Machine-learning estimates, not calculations

{"formula": "monoclinic ordered Hf₀.₅Zr₀.₅O₂", "sg": "Pc", "case": "Ag_Hf–C_O complex, chemically ordered alloy", "xc": "estimated hybrid DFT (HSE06)", "remark": "shallow levels aren't counted", "charge-state transition level (-/3-) referenced to the VBM [eV]": 3.76}
{"formula": "β-Ga2O3", "sg": "C2/m", "case": "Ga on O's site next to interstitial Ga", "xc": "ML-hybrid DFT (HSE06)", "remark": "shallow levels aren't counted", "charge-state transition level (6+/2+) referenced to the VBM [eV]": 1.8}
{"formula": "h-boron nitride", "case": "B_N–Hf_B complex", "xc": "ML-hybrid DFT (HSE06)", "remark": "shallow levels aren't counted", "charge-state transition level (+/0) referenced to the VBM [eV]": 2.09}
{"formula": "aluminum nitride", "case": "As_N–B_Al complex", "xc": "ML-hybrid DFT (HSE06)", "remark": "shallow levels aren't counted", "charge-state transition level (+/0) referenced to the VBM [eV]": 1.46}
{"formula": "monoclinic HfO2", "sg": "P21/c", "case": "Ag on Hf's site next to W on Hf's site", "xc": "ML-predicted hybrid DFT (HSE06)", "remark": "shallow levels aren't counted", "charge-state transition level (2-/3-) referenced to the VBM [eV]": 4.24}
{"formula": "monoclinic ZrO2", "sg": "P21/c", "case": "S on O's site next to a vacancy of O", "xc": "estimated hybrid DFT (HSE06)", "remark": "shallow levels aren't counted", "charge-state transition level (2+/+) referenced to the VBM [eV]": 4.14}
{"formula": "α-Al2O3", "sg": "R-3c", "case": "Zr on Al's site next to interstitial Mn", "xc": "ML-hybrid DFT (HSE06)", "remark": "shallow levels aren't counted", "charge-state transition level (0/-) referenced to the VBM [eV]": 6.97}
{"formula": "β-silicon nitride", "case": "Al_Si–Be_Si complex", "xc": "estimated hybrid DFT (HSE06)", "remark": "shallow levels aren't counted", "charge-state transition level (2-/3-) referenced to the VBM [eV]": 2.49}
{"formula": "cubic yttria", "sg": "Ia3̄", "case": "Nb_Y–Nb_Y complex", "xc": "ML-estimated hybrid DFT (HSE06)", "remark": "shallow levels aren't counted", "charge-state transition level (4+/3+) referenced to the VBM [eV]": 3.02}
{"formula": "gallium(III) nitride", "case": "N_Ga–V_Ga complex", "xc": "estimated hybrid DFT (HSE06)", "remark": "shallow levels aren't counted", "charge-state transition level (2-/3-) referenced to the VBM [eV]": 3.11}
{"formula": "diamond (carbon)", "case": "B_C–Zn_C complex", "xc": "ML-predicted hybrid DFT (HSE06)", "remark": "shallow levels aren't counted", "charge-state transition level (-/2-) referenced to the VBM [eV]": 3.89}
{"formula": "Si2N2O", "sg": "Cmc21", "case": "W on Si's site next to interstitial Na", "xc": "estimated hybrid DFT (HSE06)", "remark": "shallow levels aren't counted", "charge-state transition level (2+/+) referenced to the VBM [eV]": 2.09}
{"formula": "zircon-type hafnium orthosilicate", "case": "Lu_Hf–V_Hf complex", "xc": "surrogate hybrid DFT (HSE06)", "remark": "shallow levels aren't counted", "charge-state transition level (3-/5-) referenced to the VBM [eV]": 2.52}
{"formula": "4H-silicon carbide", "case": "B_C–Feᵢ complex", "xc": "ML-estimated hybrid DFT (HSE06)", "remark": "shallow levels aren't counted", "charge-state transition level (+/0) referenced to the VBM [eV]": 1.23}
{"formula": "zinc(II) oxide", "case": "Hf_Zn–V_Zn complex", "xc": "ML-predicted hybrid DFT (HSE06)", "remark": "shallow levels aren't counted", "charge-state transition level (+/0) referenced to the VBM [eV]": 0.4}
{"formula": "silicon", "case": "Pd_Si–Niᵢ complex", "xc": "surrogate hybrid DFT (HSE06)", "remark": "shallow levels aren't counted", "charge-state transition level (+/0) referenced to the VBM [eV]": 0.27}